These calculated values have been blurred a little, so none is exact

Compound	Symmetry	System	Theory	Remark	Result
monoclinic HfO2	P21/c	Sc on Hf's site next to Ti on Hf's site	approximate HSE06	the host may rearrange around Sc_Hf–Ti_Hf(+1)	transition level for +1/0 relative to the VBM -0.05 eV
beta-Ga2O3	C2/m	substitutional N on the O site as a nearest neighbour of S occupying one O site	approximate HSE06	-	+3/+1 level relative to the VBM 0.99 eV
HfZrO4	Pc	one Sr atom in place of a host Hf atom immediately neighbouring the Mg-on-Hf substitution, an ordered alloy	approximate HSE06	the host may rearrange around Mg_Hf–Sr_Hf(+2); the host may rearrange around Mg_Hf–Sr_Hf(+1)	thermodynamic +2/+1 level above the valence band 0.67 eV
wurtzite AlN	-	Zr_Al substitutional defect directly beside Mg substituting for Al	approximate HSE06	-	location of ε(0/-1) above the valence band edge 4.99 eV
3C-SiC	F-43m	nearest-neighbour configuration of B substituting for Si and a vacant Si site	approximate HSE06	B_Si–v_Si can rearrange into a lower defect	thermodynamic charge transition level (-1/-2) from the valence band 2 eV
quartz (SiO2)	P3221	first-neighbour pair formed by Al at a site normally held by Si and the As_Si substitutional defect	approximate HSE06	-	position of the 0/-2 level above the VBM 6.16 eV
α-Al2O3	-	F on the O site beside Ca at an Al site	approximate HSE06	-	thermodynamic charge transition level (+2/+1) from the valence band 0.38 eV
hexagonal La2O3	P-3m1	Hf_La substitutional defect directly beside the O interstitial	approximate HSE06	-	energy of the +2/+1 transition above the valence band top 1.15 eV
monoclinic ZrO2	-	nearest-neighbour configuration of the C-on-O substitution and the C-on-O substitution	approximate HSE06	a level of C_O–C_O may be missing	ε(+2/+1) − E_V 3.12 eV